Approximate values: calculated results with some random noise added.

This section concerns F on O's site next to Y on Hf's site in HfO2 (Pca21), whose binding energy of the complex (> 0 is attractive) for F_O• + Y_Hf× -> (F_O-Y_Hf)• in approximate HSE06 is about -0.10 eV.
With exchange and correlation described by approximate HSE06, the binding energy of the complex (> 0 is attractive) for Si_Sb′ + V_Ga′ -> (Si_Sb-V_Ga)′′ for Si on Sb's site next to a vacancy of Ga in zinc-blende GaSb (F-43m) (remark: Si_Sb–v_Ga can rearrange into a lower defect) is -0.01 eV.
Entry for the Ge–Mg complex (Ge_Al–Mg_Al) in α-Al₂O₃ (R-3c) (remark: some electrons of Ge_Al–Mg_Al(-4) may be the host's own; some electrons of Ge_Al(-3) may be the host's own): approximate r2SCAN binding energy of the complex (> 0 is attractive) for Ge_Al′′′ + Mg_Al′ -> (Ge_Al-Mg_Al)′′′′ = about -0.6 eV.
In approximate r2SCAN, the binding energy of the complex (> 0 is attractive) for Li_Be× + Li_Be• -> (Li_Be-Li_Be)• associated with Li on Be's site next to Li on Be's site in wurtzite BeO (P63mc) is about 0.4 eV.
The value we adopt for the approximate HSE06 binding energy of the complex (> 0 is attractive) for C_N× + O_N• -> (C_N-O_N)• of the C–O complex (C_N–O_N) in AlN is -0.16 eV.
Approximate HSE06 | the As–Sn complex (As_Ga–Sn_Ga) in AsGa | binding energy of the complex (> 0 is attractive) for As_Ga× + Sn_Ga• + e⁻ -> (As_Ga-Sn_Ga)× | about 0.0 eV
Question: For the N–Sb complex (N_O–Sb_Sn) in tetragonal rutile O₂Sn, what is the binding energy of the complex (> 0 is attractive) for N_O× + Sb_Sn• -> (N_O-Sb_Sn)• in approximate r2SCAN? Answer: -0.05 eV.
Going by approximate HSE06, the binding energy of the complex (> 0 is attractive) for Hf_Al• + V_N• -> (Hf_Al-V_N)•• for the Hf–vacancy complex (Hf_Al–V_N) in AlN should be -0.2 eV.
The approximate HSE06 data give the binding energy of the complex (> 0 is attractive) for EF at the CBM for Cd on Ga's site next to Cd on Ga's site in wurtzite GaN (P63mc) as about -0.9 eV.
Approximate PBE0 | the Ge–O complex (Ge_Al–O_N) in AlN | binding energy of the complex (> 0 is attractive) for Ge_Al′ + O_N• -> (Ge_Al-O_N)× | about 1.8 eV
The approximate r2SCAN binding energy of the complex (> 0 is attractive) for Mg_Si′ + Liᵢ• -> (Mg_Si-Liᵢ)× for the Mg–Li complex (Mg_Si–Liᵢ) in alpha-quartz O₂Si is 1.85 eV.
Approximate r2SCAN | F on O's site next to F on O's site in monoclinic ZrO2 (P21/c) | binding energy of the complex (> 0 is attractive) for F_O• + F_O• -> (F_O-F_O)•• | about 0.13 eV
What does approximate r2SCAN give for the binding energy of the complex (> 0 is attractive) for Na_Ca× + V_Ca× -> (Na_Ca-V_Ca)× of the Na–vacancy complex (Na_Ca–V_Ca) in cubic CaF₂ (remark: the host may rearrange around Na_Ca–v_Ca(0); the host may rearrange around v_Ca(0))? 0.48 eV.
For the C–Ga complex (C_O–Ga_Al) in α-Al₂O₃ (R-3c), the approximate PBE0 binding energy of the complex (> 0 is attractive) for C_O× + Ga_Al× -> (C_O-Ga_Al)× is -0.02 eV.
In approximate PBE0, the binding energy of the complex (> 0 is attractive) for Nb_Zr× + Hᵢ′ -> (Nb_Zr-Hᵢ)′ associated with the Nb–H complex (Nb_Zr–Hᵢ) in monoclinic O₂Zr is 0.2 eV.
For the P–Si complex (P_C–Si_C) in 4H-CSi (P6₃mc), we find the approximate HSE06 binding energy of the complex (> 0 is attractive) for EF at the VBM to be 0.0 eV.
Using approximate PBE0, we find that the binding energy of the complex (> 0 is attractive) for La_Hf′ + Ti_Hf′ -> (La_Hf-Ti_Hf)′′ for the La–Ti complex (La_Hf–Ti_Hf) in zircon-type HfO₄Si is -0.3 eV.
For Y on Hf's site next to Zr on Hf's site in monoclinic HfO2 (P21/c), the binding energy of the complex (> 0 is attractive) for Y_Hf′ + Zr_Hf× -> (Y_Hf-Zr_Hf)′ expected from approximate HSE06 is -0.3 eV.
